ML estimates for real and hypothetical materials (not first-principles results).

At the ML-DFT-r2SCAN level, glassy B44N41H10Si5 (2.928 g/cm3) (remark: a learned potential made the glass) shows a static k value of 9.

At the ML-DFT-r2SCAN level, glassy Al49Sb17Se27Te7 (remark: a learned potential made the glass) shows a static k value of 14.

At the ML-DFT-r2SCAN level, glassy 69.3SiO2–26.8B2O3–3.9In2O3 (mol%) (remark: a learned potential made the glass) shows a static k value of 4.1.

At the ML-DFT-r2SCAN level, glassy Si0.76Al0.2B0.04O1.061N0.546 (remark: a learned potential made the glass) shows a static k value of 6.1.

According to ML-DFT-r2SCAN, glassy Si61N16C13H10 (2.494 g/cm3) (remark: a learned potential made the glass) has a static k value of 14.

According to ML-DFT-r2SCAN, glassy Nb50La42H8 (2.418 g/cm3) (remark: a learned potential made the glass) has a static k value of 18.

At the ML-DFT-r2SCAN level, glassy 77Nb2O5–23HfO2 (mol%) (remark: a learned potential made the glass) shows a static k value of 23.

At the ML-DFT-r2SCAN level, glassy 31.6In2O3–40.8WO3–21.1ZnO–6.6SnO2 (mol%) (remark: a learned potential made the glass) shows a static k value of 15.

According to ML-DFT-r2SCAN, glassy Bi14Te64Se22 (remark: a learned potential made the glass) has a static k value of 35.

According to ML-DFT-r2SCAN, glassy Si0.54Al0.28B0.1Ca0.08O1.39N0.226 (remark: a learned potential made the glass) has a static k value of 6.1.

At the ML-DFT-r2SCAN level, amorphous B36Sn36Hg28 oxide (remark: a learned potential made the glass) shows a static k value of 12.

At the ML-DFT-r2SCAN level, amorphous Ta45Al43Ti12 oxynitride with 20% N (remark: a learned potential made the glass) shows a static k value of 17.

At the ML-DFT-r2SCAN level, amorphous Si47B20La18Fe15 oxynitride with 17% N (remark: a learned potential made the glass) shows a static k value of 9.

At the ML-DFT-r2SCAN level, glassy Ba4Se85S11 (remark: a learned potential made the glass) shows a static k value of 9.

At the ML-DFT-r2SCAN level, glassy La0.4Hf0.36Al0.24O0.672N0.672 (remark: a learned potential made the glass) shows a static k value of 22.

According to ML-DFT-r2SCAN, glassy Zr0.54Nb0.46O1.092N0.759 (remark: a learned potential made the glass) has a static k value of 30.

At the ML-DFT-r2SCAN level, glassy Si26S5Sb12Te57 (remark: a learned potential made the glass) shows a static k value of 14.

At the ML-DFT-r2SCAN level, glassy 51.5P2O5–31.8WO3–16.7SiO2 (mol%) (remark: a learned potential made the glass) shows a static k value of 6.6.

According to ML-DFT-r2SCAN, glassy La0.37Zr0.37Lu0.26O1.084N0.401 (remark: a learned potential made the glass) has a static k value of 24.

According to ML-DFT-r2SCAN, glassy Al0.92Y0.08O0.644N0.571 (remark: a learned potential made the glass) has a static k value of 10.

According to ML-DFT-r2SCAN, glassy 55Nb2O5–45ZrO2 (mol%) (remark: a learned potential made the glass) has a static k value of 23.

According to ML-DFT-r2SCAN, amorphous P37Sc25Se38 (remark: a learned potential made the glass) has a static k value of 17.

At the ML-DFT-r2SCAN level, glassy 67.8ZnO–11.1In2O3–21.1SiO2 (mol%) (remark: a learned potential made the glass) shows a static k value of 12.

According to ML-DFT-r2SCAN, glassy Si0.71B0.17Al0.12O0.796N0.706 (remark: a learned potential made the glass) has a static k value of 6.1.

According to ML-DFT-r2SCAN, amorphous Si41Ge31Hf28 oxide (remark: a learned potential made the glass) has a static k value of 7.1.

At the ML-DFT-r2SCAN level, amorphous Hf75Al18Ti7 oxide (remark: a learned potential made the glass) shows a static k value of 18.

According to ML-DFT-r2SCAN, glassy 57.1SnO2–22.1In2O3–20.7La2O3 (mol%) (remark: a learned potential made the glass) has a static k value of 18.

According to ML-DFT-r2SCAN, glassy Sr0.55Nb0.45O1.26N0.277 (remark: a learned potential made the glass) has a static k value of 15.

At the ML-DFT-r2SCAN level, glassy Si0.69Al0.31O1.144N0.467 (remark: a learned potential made the glass) shows a static k value of 6.4.

According to ML-DFT-r2SCAN, amorphous Al49Pt33Si18 oxide (remark: a learned potential made the glass) has a static k value of 9.

At the ML-DFT-r2SCAN level, glassy 65.7Ta2O5–19.4Nb2O5–14.8SiO2 (mol%) (remark: a learned potential made the glass) shows a static k value of 18.

According to ML-DFT-r2SCAN, amorphous In69Ni18Sn13 oxide (remark: a learned potential made the glass) has a static k value of 16.